Note: every value here is a machine-learned estimate of the named method's result; none was calculated or measured. Some random noise has been added.

At the ML-predicted DFT (r2SCAN) level, the interfacial segregation energy for the Pd_i defect located at the Si(111)/Pt2Ge boundary (remark: an idealized interface) is about -1.0 eV.
When the amorphous Ta0.6Si0.4O2.3/Si(001) heterointerface hosting the Be_Si substitutional defect (remark: an idealized interface; a learned potential made the glass) is treated with ML-predicted DFT (r2SCAN), the segregation energy (negative when the best interface site is more stable than a site inside the semiconductor) is about -0.98 eV.
The ML-predicted DFT (r2SCAN) data give the bulk-to-interface transfer energy (dopant energy at the best interface site minus that in the semiconductor) for Mn at an interstitial site at an interface site in the Ti3Rh5 (relaxed from COD 1523696)/Si(111) stack (remark: an idealized interface) as -1.5 eV.
Turning to the Bi_Ge substitutional defect at the interface that Ge(001) forms with Nb3Au2 (remark: an idealized interface), the ML-predicted DFT (r2SCAN) energy of segregation (dopant at the optimal interface site minus dopant in the semiconductor) amounts to about -1.26 eV.
Note that the ML-predicted DFT (r2SCAN) best-site segregation energy (interface minus semiconductor interior) for the V4As3/Si(111) heterointerface hosting interstitial W (remark: an idealized interface) is -2.0 eV.
System: an interstitial Zr atom where Rh meets Ge(110) (remark: an idealized interface); functional: ML-predicted DFT (r2SCAN); dopant segregation energy: about -3.06 eV.
Question: For the Cr/Ge(001) heterointerface hosting In at a site normally held by Ge (remark: an idealized interface), what is the best-site segregation energy (interface minus semiconductor interior) in ML-predicted DFT (r2SCAN)? Answer: about -0.72 eV.
The short answer is that the ML-predicted DFT (r2SCAN) segregation energy (dopant energy at the best interface site minus that inside the semiconductor) for amorphous Hf0.7Al0.3O1.59N0.18 on SiGe(001) with one H atom in an interstitial position at the interface (remark: an idealized interface; a learned potential made the glass) is -0.9 eV.
We report the ML-predicted DFT (r2SCAN) interfacial segregation energy for the amorphous Al0.6Si0.4O1.7/Si(001) interface with the C_Si substitutional defect (remark: an idealized interface; a learned potential made the glass) as about -0.7 eV.
For the solute segregation energy (energy with the dopant at its preferred interface site less that with it in the semiconductor) for a single C atom replacing Ge located at the Ge(001)/amorphous Zr0.8Sc0.2O1.9 boundary (remark: an idealized interface; a learned potential made the glass), the ML-predicted DFT (r2SCAN) value is -1.2 eV.
Within the ML-predicted DFT (r2SCAN) approximation, the segregation energy per atom (most stable interface position minus a position inside the semiconductor) for the Ru_i defect placed at the amorphous Ga0.9Al0.1O1.5-on-Si(001) interface (remark: an idealized interface; a learned potential made the glass) takes the value -0.2 eV.
The table lists the ML-predicted DFT (r2SCAN) segregation energy per dopant atom for one Bi atom in place of a host Ge atom where YSi meets Ge(110) (remark: an idealized interface) as about -1.45 eV.
For a substitutional Zn atom at the amorphous Zr0.9Al0.1O1.95/Si(001) interface (remark: an idealized interface; a learned potential made the glass), the best-site segregation energy expected from ML-predicted DFT (r2SCAN) is about 0.4 eV.
